# Learned estimates of DFT results

With ML-r2SCAN+rVV10, we obtain for LiCoCu4 (I4/mcm) a predicted energy gap of 0.00 eV.

With ML-r2SCAN+U and HSE06, we obtain for Na2Mn(PO4)F (P21/c) a low-frequency dielectric constant of 8.0.

With ML-r2SCAN+rVV10, we obtain for amorphous Si9Te37S54 (remark: a learned potential made the glass) an E_form of -0.11 eV atom⁻¹.

With ML-r2SCAN meta-GGA, we obtain for RaSrScF6 (No. 130) a formation enthalpy of -3.92 eV atom⁻¹.

Calculations on Ba6NbAl4Co5Pt4 (No. 123) with ML-r2SCAN meta-GGA yield a G-modulus of 19.9 GPa.

Calculations on an Y6TiNb2InBi3(1 1 0) slab (No. 225) with ML-r2SCAN meta-GGA yield a surface energy of 1.03 J/m2.

Calculations on ScNiHg2Au (P1) with ML-r2SCAN meta-GGA yield a predicted energy gap of 0.00 eV.

Calculations on amorphous Ge15Sb25Se60 with an ML model of a learned potential yield a ρ of 4.76 g/cm³.

With ML-r2SCAN meta-GGA, we obtain for La2Po2O7 (No. 227) a conduction-band effective mass of 0.83 mₑ.

Calculations on chromium dissolved at low concentration in beta-W with ML-r2SCAN meta-GGA yield an enthalpy of dissolution of the solute from its elemental form of 0.40 eV.

With ML-r2SCAN+rVV10, we obtain for a Ba4Ge3O10(1 1 0) slab (No. 64) a surface energy of 0.92 J/m2.

Calculations on Ta and Ru on each other's sites in Ta3Sn3RuO10 (I4/mmm) (charge: 0) with ML-r2SCAN meta-GGA yield an antisite pair formation energy (nearby sites) of 1.97 eV.